Bi2TeSe2 (R-3m), fluorine substitutional on selenium
functional: ML-HSE06 hybrid DFT
remark: further charges may be stable
donor ionization energy (1+/0): 0.0 eV

Na3InS3 (C2/c), sulfur on the indium site
functional: ML-r2SCAN+rVV10 with HSE06 band edges
remark: further charges may be stable
donor ionization energy (1+/0): 2.2 eV

zinc-blende YN, zirconium substitutional on yttrium
functional: ML-HSE06 hybrid DFT
remark: further charges may be stable
donor ionization energy (1+/0): 0.1 eV

Hf2N2S (P-3m1), F on S's site
functional: ML-DD-RSH-CAM
remark: further charges may be stable
donor ionization energy (1+/0): 0.0 eV

La3Cu3Bi4 (I-43d), zirconium substitutional on lanthanum
functional: ML-r2SCAN+rVV10 with HSE06 band edges
remark: further charges may be stable
donor ionization energy (1+/0): 0.0 eV

Sc6MoO12 (R-3), scandium vacancy
functional: ML-r2SCAN with HSE06 band edges
remark: further charges may be stable
donor ionization energy (1+/0): 2.4 eV

Sc2MgPtO6 (P21/c), platinum on the magnesium site
functional: ML-DD-RSH-CAM
remark: further charges may be stable
donor ionization energy (1+/0): 2.2 eV

CaCu2S2 (P-3m1), interstitial hydrogen
functional: ML-DD-RSH-CAM
remark: further charges may be stable
donor ionization energy (1+/0): 1.8 eV

Ba3Sn2 (P43212), antimony substitutional on tin
functional: ML-DD-RSH-CAM
remark: further charges may be stable
donor ionization energy (1+/0): 0.0 eV

BaSe2 (C2/c), P on Se's site
functional: ML-HSE06 hybrid DFT
remark: further charges may be stable
donor ionization energy (1+/0): 1.4 eV

Ag2SiGeS4 (Pmn21), N on S's site
functional: ML-HSE06 hybrid DFT
remark: further charges may be stable
donor ionization energy (1+/0): 2.3 eV

GaNbO4 (C2/m), hydrogen substitutional on oxygen
functional: ML-r2SCAN with HSE06 band edges
remark: further charges may be stable
donor ionization energy (1+/0): 1.2 eV

BaSe (Fm-3m), fluorine substitutional on selenium
functional: ML-r2SCAN+rVV10 with HSE06 band edges
remark: further charges may be stable
donor ionization energy (1+/0): 0.0 eV

MgSiAs2 (I-42d), arsenic on the magnesium site
functional: ML-DD-RSH-CAM
remark: further charges may be stable
donor ionization energy (1+/0): 0.7 eV

FrSmSiS4 (P212121), sulfur vacancy
functional: ML-DD-RSH-CAM
remark: further charges may be stable; 4f levels left out
donor ionization energy (1+/0): 2.5 eV

Li5TaS5 (C2/m), interstitial S
functional: ML-HSE06 hybrid DFT
remark: further charges may be stable
donor ionization energy (1+/0): 1.5 eV

In7GaAs8 (P42/mbc), silver substitutional on gallium
functional: ML-r2SCAN+rVV10 with HSE06 band edges
remark: further charges may be stable
donor ionization energy (1+/0): 0.4 eV

GaB3N4 (P-43m), nitrogen self-interstitial
functional: ML-HSE06 hybrid DFT
remark: further charges may be stable
donor ionization energy (1+/0): 3.3 eV

MnPSe3 (C2/m), Br on Se's site
functional: ML-DD-RSH-CAM
remark: further charges may be stable
donor ionization energy (1+/0): 1.3 eV

Ra2BiNbO6 (R-3), selenium substitutional on bismuth
functional: ML-HSE06 hybrid DFT
remark: further charges may be stable
donor ionization energy (1+/0): 1.2 eV

BaMg3(CO3)4 (R32), fluorine substitutional on oxygen
functional: ML-r2SCAN with HSE06 band edges
remark: further charges may be stable
donor ionization energy (1+/0): 3.1 eV

AlTaO4 (C2/c), nickel substitutional on aluminum
functional: ML-r2SCAN with HSE06 band edges
remark: further charges may be stable
donor ionization energy (1+/0): 4.8 eV

CsTaB2O6 (Pmn21), beryllium substitutional on boron
functional: ML-r2SCAN with HSE06 band edges
remark: further charges may be stable
donor ionization energy (1+/0): 4.0 eV

SiO2 (P3221), phosphorus substitutional on silicon
functional: ML-r2SCAN with HSE06 band edges
remark: further charges may be stable
donor ionization energy (1+/0): 1.6 eV

Ba3WS6 (R-3), interstitial hydrogen
functional: ML-r2SCAN with HSE06 band edges
remark: further charges may be stable
donor ionization energy (1+/0): 0.2 eV

Co2ZnGeTe3S (Cm), manganese substitutional on cobalt
functional: ML-r2SCAN+rVV10 with HSE06 band edges
remark: further charges may be stable
donor ionization energy (1+/0): 0.5 eV

GaAsO4 (P3121), molybdenum substitutional on arsenic
functional: ML-HSE06 hybrid DFT
remark: further charges may be stable
donor ionization energy (1+/0): 1.2 eV

AlN (P63mc), As on N's site
functional: ML-HSE06 hybrid DFT
remark: further charges may be stable
donor ionization energy (1+/0): 4.4 eV

CsNaTe (Pnma), sodium self-interstitial
functional: ML-HSE06 hybrid DFT
remark: further charges may be stable
donor ionization energy (1+/0): 0.1 eV

AgGaO2 (R-3m), Si on Ga's site
functional: ML-r2SCAN with HSE06 band edges
remark: further charges may be stable
donor ionization energy (1+/0): 0.0 eV

Lu(SeO3)F (P21/m), N on O's site
functional: ML-r2SCAN with HSE06 band edges
remark: further charges may be stable
donor ionization energy (1+/0): 3.5 eV

Li2HgGeTe4 (I-42m), tellurium vacancy
functional: ML-DD-RSH-CAM
remark: further charges may be stable
donor ionization energy (1+/0): 0.8 eV